# Properties predicted by machine learning for possibly hypothetical materials

With ML-r2SCAN+rVV10, we obtain for SrCa₂HgTe₄ (space group P2/m) a ΔE to next CB of 1.27 eV.
With ML-r2SCAN+rVV10, we obtain for C₁₀H₁₀Cd₂Mo₄O₁₀ (space group P2₁/c) a ΔE to next CB of 0.00 eV.
With ML-r2SCAN+rVV10, we obtain for CsSrAsCl₆ (space group P312) a ΔE to next CB of 0.18 eV.
Calculations on Cd₂Ta₂O₇ (space group Imma) with ML-r²SCAN yield a ΔE to next CB of 1.63 eV.
With ML-r2SCAN+rVV10, we obtain for Rb₂La₂YHfTlSe₈ (space group P-1) a ΔE to next CB of 0.18 eV.
Calculations on SrSeS₂ (space group Cmm2) with ML-r2SCAN+rVV10 yield a ΔE to next CB of 0.41 eV.
With ML-r2SCAN+rVV10, we obtain for CeS₂I₂ (space group P-1) a ΔE to next CB of 0.05 eV.
With ML-r²SCAN, we obtain for BaZnTi₂N₄ (space group P6₃22) a ΔE to next CB of 0.15 eV.
Calculations on Rb2ZrF2Cl4 (space group I4/mmm) with ML-r2SCAN+rVV10 yield a ΔE to next CB of 0.16 eV.
With ML-r²SCAN, we obtain for SrB12H12 (space group P31c) a ΔE to next CB of 0.19 eV.
Calculations on Cs₂BaThS₄ (space group P2/m) with ML-r2SCAN+rVV10 yield a ΔE to next CB of 0.59 eV.
Calculations on Rb₂Li₂HfO₄ (space group P-1) with ML-r²SCAN yield a ΔE to next CB of 1.36 eV.
Calculations on La₂ZnPtO₆ (space group R-3) with ML-r²SCAN yield a ΔE to next CB of 0.53 eV.
With ML-r2SCAN+rVV10, we obtain for ordered Cs₀.₅K₀.₅Cl₃ (space group P2/m) a ΔE to next CB of 0.20 eV.
With ML-r2SCAN+rVV10, we obtain for BaAgPS₄ (space group I-4) a ΔE to next CB of 0.51 eV.
With ML-r²SCAN, we obtain for Ba₂LaSbO₆ (space group I4/m) a ΔE to next CB of 0.31 eV.
With ML-r²SCAN, we obtain for NaZrO(AsO₄) (space group P2₁/c) a ΔE to next CB of 0.35 eV.
With ML-r2SCAN+rVV10, we obtain for Cs₃TlTh₂Se₆ (space group C2/m) a ΔE to next CB of 0.35 eV.
With ML-r²SCAN, we obtain for MgPAsO₆ (space group P-31c) a ΔE to next CB of 0.34 eV.
With ML-r²SCAN, we obtain for ordered Ba₁.₅Ca₀.₅Ge (space group Ibam) a ΔE to next CB of 0.42 eV.
With ML-r2SCAN+rVV10, we obtain for RbBeScS₃ (space group Cmcm) a ΔE to next CB of 0.26 eV.
With ML-r²SCAN, we obtain for Sr₇CaRh₂O₁₂ (space group Cmm2) a ΔE to next CB of 0.02 eV.
Calculations on Ba₃Ag₄Sn₄Sb₈SeS₁₈ (space group Ima2) with ML-r2SCAN+rVV10 yield a ΔE to next CB of 0.04 eV.
Calculations on Cs₉Sc₂V₃SnO₁₇ (space group P-1) with ML-r²SCAN yield a ΔE to next CB of 0.03 eV.
With ML-r2SCAN+rVV10, we obtain for C₁₀H₁₅NO (space group P2₁) a ΔE to next CB of 0.02 eV.
Calculations on Ca₁₇Sn₇As₂S₂₁ (space group R-3m) with ML-r2SCAN+rVV10 yield a ΔE to next CB of 0.13 eV.
Calculations on RbLiMg2Cl6 (space group R-3) with ML-r2SCAN+rVV10 yield a ΔE to next CB of 1.20 eV.
Calculations on C₁₄H₁₂N₂VO₂ (space group P2₁/c) with ML-r2SCAN+rVV10 yield a ΔE to next CB of 0.00 eV.
With ML-r2SCAN+rVV10, we obtain for Ga₂S₃ (space group Pbam) a ΔE to next CB of 0.16 eV.
Calculations on Sr₃SbN (space group C222₁) with ML-r2SCAN+rVV10 yield a ΔE to next CB of 0.24 eV.
With ML-r2SCAN+rVV10, we obtain for AlFeH₈N₂Cl₈ (space group I4₁/a) a ΔE to next CB of 0.01 eV.
Calculations on K₃USn₂Se₆ (space group C2/m) with ML-r2SCAN+rVV10 yield a ΔE to next CB of 0.07 eV.